Machine-learning estimates for real and hypothetical materials (not first-principles results):

[ML-r2SCAN] Al2CO5 (space group P-1), Al and C on each other's sites, charge: 0: formation energy of a pair of neighbouring anti-site defects = 4.4 eV
[ML-r2SCAN] MnNi9Si2 (space group P4/mmm), Mn and Si on each other's sites, charge: 0: formation energy of a pair of neighbouring anti-site defects = 0.2 eV